Estimated by a model fitted to DFT

Formula & Symmetry & Case & Theory & Migration barrier [eV] \\
\hline
SiC & P63mc, hexagonal & Si-vacancy-assisted migration of Si-site Ru, 4H, +1 charge state & estimated DFT-r2SCAN & 5.07 \\